Machine-learning estimates, not calculations

1. α-quartz SiO2 in P3221, interstitial K beside Fe on the Si site: surrogate HSE06 (remark: shallow levels aren't counted) thermodynamic 0/-2 level above the valence band 7.2 eV
2. monoclinic ZrO2, La-on-Zr substitution paired with one C atom in an interstitial position at nearest-neighbour distance: ML-predicted HSE06 (remark: shallow levels aren't counted) position of the -2/-3 level above the VBM 3.88 eV
3. β-Ga2O3, La on the Ga site next to a Li atom occupying a Ga site: ML-estimated HSE06 binding energy (positive if they attract) (between neutral defects) 1.09 eV
4. wurtzite GaN, complex of a Ti atom occupying a Ga site and interstitial C: ML-HSE06 binding energy in the neutral charge state 1.34 eV
5. germanium, Sn atom occupying a Ge site next to an extra, interstitial F atom: surrogate HSE06 (remark: shallow levels aren't counted) transition level below conduction band (+1/-1) 0.63 eV
6. zinc-blende SiGe, nearest-neighbor pair of substitutional Zn on the Ge sublattice and Cr replacing a Ge atom, an ordered alloy: surrogate HSE06 complex binding energy with E_F at the valence band's top 1.12 eV
7. HfSiO4 in I41/amd, Se_O substitutional defect immediately neighbouring the Cl_O substitutional defect: surrogate HSE06 binding energy (positive if they attract) (Cl_O(+1) + Se_O(+4) → Cl_O–Se_O(+5)) -0.82 eV
8. monoclinic HfO2, complex of Ca at a Hf site and a Li_Hf substitution: estimated HSE06 charge-conserving binding energy for Ca_Hf(0) + Li_Hf(0) → Ca_Hf–Li_Hf(0) 1.25 eV
9. 2H-WS2 in P63/mmc, substitutional C on the S sublattice paired with Mo in place of one W atom: ML-predicted HSE06 (remark: shallow levels aren't counted) CBM-referenced depth of ε(0/-1) 0.97 eV
10. Si, H_Si–V_Si pair, q = +1, diamond-cubic: estimated r2SCAN hopping barrier for long-range diffusion 1.56 eV
11. HfZrO4 in Pc, nearest-neighbor pair of substitutional Y on the Hf sublattice and Se substituting for O, an ordered alloy: ML-estimated HSE06 fixed-charge binding energy for Se_O(+6) + Y_Hf(+1) → Se_O–Y_Hf(+7) 1.39 eV
12. wurtzite BeO, interstitial C atoms with charge +2: estimated r2SCAN hopping barrier for long-range diffusion 1.83 eV